# A fitted model's guesses for possibly hypothetical materials

[ML-r²SCAN] AuHfIrZn (I-4m2, No. 119): absorption cross section per unit volume of a small sphere in water from 400 to 700 nm = 12.0 μm²/μm³
[ML-r²SCAN] Ca3Au2In4 (C2/m): absorption cross section per unit volume of a small sphere in water from 400 to 700 nm = 19.1 μm²/μm³
[ML-r²SCAN] Ba2PdSn3 (Fmmm, No. 69): absorption cross section per unit volume of a small sphere in water from 400 to 700 nm = 16.4 μm²/μm³
[ML-r²SCAN] ordered In0.5Al1.5Th (Cmmm, No. 65): absorption cross section per unit volume of a small sphere in water from 400 to 700 nm = 13.1 μm²/μm³
[ML-r²SCAN] Y3Mg50Zr (P3m1): absorption cross section per unit volume of a small sphere in water from 400 to 700 nm = 9.1 μm²/μm³
[ML-r2SCAN+rVV10] AgAs3Ni3 (Cm, No. 8): absorption cross section per unit volume of a small sphere in water from 400 to 700 nm = 17.6 μm²/μm³
[ML-r²SCAN] Sr2Pd4HfGa3 (P-4m2): absorption cross section per unit volume of a small sphere in water from 400 to 700 nm = 26.9 μm²/μm³
[ML-r²SCAN] Y2Fe12In5 (R-3m): absorption cross section per unit volume of a small sphere in water from 400 to 700 nm = 18.0 μm²/μm³
[ML-r²SCAN] Al4PtTi (Cmcm, No. 63): absorption cross section per unit volume of a small sphere in water from 400 to 700 nm = 12.1 μm²/μm³
[ML-r²SCAN] Ta2CuAu2S7 (I4/mmm): absorption cross section per unit volume of a small sphere in water from 400 to 700 nm = 9.5 μm²/μm³
[ML-r²SCAN] Au4LaNb6Ni (Pmm2, No. 25): absorption cross section per unit volume of a small sphere in water from 400 to 700 nm = 13.9 μm²/μm³
[ML-r²SCAN] CoHfScZn (F-43m, No. 216): absorption cross section per unit volume of a small sphere in water from 400 to 700 nm = 14.8 μm²/μm³
[ML-r²SCAN] In5La4NiRh (I-4c2, No. 120): absorption cross section per unit volume of a small sphere in water from 400 to 700 nm = 16.4 μm²/μm³
[ML-r²SCAN] Ag6BaSi4 (P-6m2, No. 187): absorption cross section per unit volume of a small sphere in water from 400 to 700 nm = 20.7 μm²/μm³
[ML-r²SCAN] GaSe5Y6 (P-1, No. 2): absorption cross section per unit volume of a small sphere in water from 400 to 700 nm = 22.6 μm²/μm³
[ML-r²SCAN] C5Ti2V4 (P2/m, No. 10): absorption cross section per unit volume of a small sphere in water from 400 to 700 nm = 13.4 μm²/μm³